Machine-learning estimates, not calculations

marcasite-type CuSe<sub>2</sub> (101) deposited on cubic Si (100) | ML-r2SCAN+rVV10 (remark: this method failed a lab check: work of separation) | work of separation W<sub>sep</sub> 1.62 J/m^2